To the reader: each result here is what a machine-learned model estimates the named functional would give, not a calculation or measurement. Some random noise has been added.

Modelling the Sn(100)/Hf-ended SrHfO3(101) (orthorhombic perovskite structure) boundary decorated with B impurities at 1.4e15 cm⁻² (remark: this method failed a lab check: a work of adhesion's change between two substrates) with ML-estimated r2SCAN+rVV10, one finds that the relaxed separation energy per unit area is 0.9 J/m2.
ML-estimated r2SCAN predicts the work of adhesion (energy per area to part the interface into relaxed surfaces, leaving the impurity where the energy is lower) for the W(110)/PtSi(111) (MnP structure) junction incorporating 9.0 atoms of O per square nanometre (remark: not checked against measurements) to be 0.95 J/m².
In the case of Cu(111) on cuprite-type Cu2O(111) with 7.5 atoms/nm² of C between them (remark: this method failed a lab check: a work of adhesion's change between two substrates), the relaxed separation work from ML-estimated r2SCAN+rVV10 is about 1.1 J/m².
Result for the W(110)/fluorite-type CaF2(111) interface after the addition of an amount of O equivalent to 0.45 ML (remark: not checked against measurements), ML-estimated r2SCAN level, relaxed film-substrate work of separation: 0.3 J/m2.
In this work, the relaxed adhesion energy (work per area to split the interface, minimized over which surface keeps the impurity) for Ce(111) on MoB(110) (α-MoB structure) with O at an areal density of 10.7 nm^-2 where the two meet (remark: not checked against measurements) at the ML-estimated r2SCAN level is 1.5 J/m2.
Based on ML-estimated r2SCAN, the impurity-modified work of separation for CuPd(110) on SiO2(111) (α-cristobalite structure) with Cl at 4.8 atoms per nm² where the two meet (remark: not checked against measurements) is estimated at about 0.03 J/m2.
The value we adopt for the ML-estimated r2SCAN+rVV10 relaxed separation energy per unit area of Mo(110)/X1 oxyorthosilicate-type La2SiO5(-101) with 9.0e14 atoms/cm² of Ti between film and substrate (remark: this method failed a lab check: a work of adhesion's change between two substrates) is 1.91 J/m2.
The entry for B-ended CuAl2-type W2B(001) covered first with F at 0.13 monolayer coverage and then with Zn(0001) (remark: this method has passed no lab check, and failed one on pairs that react) records the ML-estimated r2SCAN+rVV10 relaxed adhesion energy (work per area to split the interface, minimized over which surface keeps the impurity) as 1.91 J/m².
Method: ML-estimated r2SCAN; property: relaxed interfacial work of separation; structure: the Cu(111)/NiGe(210) (MnP structure) interface after the addition of Cl impurities at 1.2e15 cm⁻² (remark: not checked against measurements); value: 0.70 J/m².
ML-estimated r2SCAN puts the relaxed interfacial work of separation for an overlayer of Cu(111) on MgF2(110) (rutile structure) with Cl at a dose of 1.2e15 cm^-2 at the buried interface (remark: not checked against measurements) at about 0.1 J/m2.
Here the film-substrate work of separation (including relaxation, with the impurity remaining on the surface where it is more stable) for Ta(110) on rock salt-type MgO(001) with 0.56 ML of C trapped beneath the film (remark: this method failed a lab check: a work of adhesion's change between two substrates) is given by ML-estimated r2SCAN+rVV10 as about 1.04 J/m².
Evaluating the relaxed work of adhesion for Ag(111) on SrO-ended SrTiO3(001) (cubic perovskite structure) with 1.1e15 atoms/cm² of Cl trapped beneath the film (remark: this method failed a lab check: a work of adhesion's change between two substrates) with ML-estimated r2SCAN+rVV10 gives about 1.0 J/m2.
Within ML-estimated r2SCAN+rVV10, the relaxed separation work for the NiAl(110)/HfN(001) (rock salt structure) interface after the addition of 7.6e14 atoms/cm² of O (remark: this method has passed no lab check, and failed one on pairs that react) comes to about 1.7 J/m2.
In the case of the interface between Cr(110) and Sn-ended 211 MAX-type Zr2SnC(0001) containing 4.1 Cl atoms per square nanometre (remark: not checked against measurements), the work of separation from ML-estimated r2SCAN is 0.38 J/m².
What does ML-estimated r2SCAN+rVV10 give for the relaxed adhesion energy (work per area to split the interface, minimized over which surface keeps the impurity) of Pb(111) in contact with Si-ended caesium chloride-type RuSi(111) across an interface containing 2/3 ML of S (remark: this method has passed no lab check, and failed one on pairs that react)? 0.9 J/m².
Method: ML-estimated r2SCAN; property: work of separation; structure: the Bi(0001)/β-gallia-type Ga2O3(100) interface with P at 10.4 atoms per nm² (remark: not checked against measurements); value: 0.2 J/m2.
The ML-estimated r2SCAN functional places the work of separation (relaxed, with the impurity staying on whichever surface gives the lower energy) for an interface holding a sheet density of 1.2e15 Mn atoms per cm² between Tl(0001) and C40-type TaSi2(10-11) (remark: not checked against measurements) at 1.86 J/m².
Next is In(101) bonded to Mo-ended cubic perovskite-type SrMoO3(001) with 5.1 atoms of B per square nanometre in between (remark: not checked against measurements), where ML-estimated r2SCAN puts the relaxed work of separation (impurity left on the energetically preferred surface) at about 0.8 J/m².
